Approximate values from a learned model (not first-principles results)

We ran ML-r2SCAN on BaGeSn3O9 (P-6c2) and found that its isotope-pure κ<sub>ph</sub> at T = 300 K, averaged over directions (BTE, r2SCAN) is 5.5 W/(m K). When Sc<sub>3</sub>IrTe<sub>2</sub> (P-3m1) is calculated with ML-r2SCAN, the ΔE<sub>f</sub> is -1.12 eV atom⁻¹. When the hexagonal InGaO<sub>3</sub> (0001)/tetragonal SnO<sub>2</sub> (100) interface is calculated with ML-r²SCAN+rVV10 with HSE06 band edges, the hole barrier from InGaO<sub>3</sub> into SnO<sub>2</sub> is 0.27 eV. When a (101) slab of BaPtAl<sub>6</sub> (P4/mmm) is calculated with ML-r2SCAN, the specific surface energy is 1.11 J/m2. We ran ML-r²SCAN with HSE06 band edges on Pd5B2 on ZnTe(110) (remark: this method failed a lab check) and found that its electron barrier height is 1.15 eV. When P21/c La2SiO5(100) on Fm-3m HfO2(111) is calculated with ML-r²SCAN+rVV10 (remark: this method failed a lab check), the W<sub>sep</sub> is 0.98 J/m2. When monolayer Bi2Te3 on NbC(100) is calculated with ML-r²SCAN+rVV10, the W<sub>ad</sub> (unrelaxed) is 0.61 J/m2. When the ZnTe/Zn<sub>0.75</sub>Mg<sub>0.25</sub>S<sub>0.125</sub>Te<sub>0.875</sub> heterojunction, coherently strained to (001)-oriented Al<sub>0.25</sub>Ga<sub>0.75</sub>Sb is calculated with ML-HSE06 + spin-orbit coupling (remark: this method failed a lab check), the hole barrier from ZnTe into Zn<sub>0.75</sub>Mg<sub>0.25</sub>S<sub>0.125</sub>Te<sub>0.875</sub> is 0.25 eV. We ran ML-r2SCAN on the HfO<sub>2</sub>–La<sub>3</sub>Zr interface (remark: a learned potential made the glass) and found that its W<sub>sep</sub> (unrelaxed) is 3.18 J/m2. We ran ML-r²SCAN+rVV10 on V<sub>2</sub>O<sub>4</sub>(SO<sub>4</sub>) (Pnma) and found that its CBM effective mass is 2.41 m₀. We ran ML-r²SCAN+rVV10 on non-crystalline (ZnO)<sub>0.68</sub>(TiO<sub>2</sub>)<sub>0.32</sub> (remark: a learned potential made the glass) and found that its material density is 5.01 g/cm3. When Mg<sub>3</sub>ScN<sub>3</sub> (R-3) is calculated with ML-r2SCAN, the bulk elastic modulus is 131 GPa. We ran ML-r²SCAN+rVV10 on the Al (001)/ZnO (11−20) (wurtzite structure) interface (remark: this method failed a lab check) and found that its W<sub>sep</sub> is 1.70 J/m2. When MgBe<sub>2</sub>As<sub>2</sub> (P-3m1) is calculated with ML-r²SCANh, the electronic dielectric constant is 9.3. When TaNiSn (F-43m) is calculated with ML-r2SCAN, the unscreened plasma frequency is 3.74 eV. We ran ML-r²SCAN+U on PtNb<sub>3</sub>O<sub>2</sub>Cl<sub>7</sub> (C2/c) and found that its CBM effective mass is 7.6 m₀. When a neutral Se vacancy in YbHfSe3 (R-3) (Se-rich) is calculated with ML-r²SCAN+rVV10, the defect formation energy is 4.62 eV. When non-crystalline (SiO<sub>2</sub>)<sub>0.343</sub>(ZnO)<sub>0.32</sub>(Ga<sub>2</sub>O<sub>3</sub>)<sub>0.143</sub>(HfO<sub>2</sub>)<sub>0.194</sub> is calculated with ML-r²SCAN+rVV10 (remark: a learned potential made the glass), the material density is 5.11 g/cm3. We ran ML-r²SCAN+rVV10 on the cubic Fe (110)/monoclinic ZnSiO<sub>3</sub> (110) interface (remark: this method failed a lab check) and found that its W<sub>sep</sub> is 1.74 J/m2. When TiPtSn (F-43m) is calculated with ML-r²SCAN, averaged at 300 K, over all directions, the average effective mass of holes is 1.28 m₀. When Sc<sub>2</sub>Ir (I4/mcm) is calculated with ML-r2SCAN, the unscreened plasma frequency is 2.90 eV. When ordered Pd<sub>2</sub>AlSi<sub>0.5</sub>Ge<sub>0.5</sub> (P4/mmm) is calculated with ML-r2SCAN, the estimated electronic band gap is 0.00 eV. When an isolated P impurity in Ag (P6<sub>3</sub>/mmc) is calculated with ML-r2SCAN, the solution energy relative to the elemental solute is 0.68 eV. We ran ML-HSE06 on K<sub>2</sub>AgTlF<sub>6</sub> (P2) and found that its estimated electronic band gap is 2.21 eV.